Surrogate-model predictions

Fm-3m Ca(100) on F-43m ZnSe(100) / ML-estimated r2SCAN+rVV10 (remark: this method failed a lab check: work of separation) / separation work: 2.52 J/m²
P63/mmc Ti3SiC2(0001) on Immm LiC(112) / ML-estimated r2SCAN+rVV10 (remark: this method failed a lab check: work of separation) / separation work: 2.7 J/m²
tetragonal Bi2O2Te(112) grown on chalcopyrite CuBS2(101) / ML-estimated r2SCAN+rVV10 / separation work: 0.84 J/m²
P-421c Pd4Se(100) on Pnma SrSnO3(001) / ML-estimated r2SCAN+rVV10 (remark: this method failed a lab check: work of separation) / separation work: 1.52 J/m²
P4/nmm SmSF(001) on F-43m CuBr(110) / ML-estimated r2SCAN+rVV10 / separation work: 0.63 J/m²
P63/mcm Hf5Al3N(10-11) on Ibam Ti6Ge5(011) / ML-estimated r2SCAN+rVV10 / separation work: 3.82 J/m²
tetragonal Hf2Si(211) grown on hexagonal NaO(10-10) / ML-estimated r2SCAN+rVV10 (remark: this method failed a lab check: work of separation) / separation work: 3.32 J/m²
cubic LaMg(110) grown on ReO3-type ScF3(110) / ML-estimated r2SCAN+rVV10 (remark: this method failed a lab check: work of separation) / separation work: 1.2 J/m²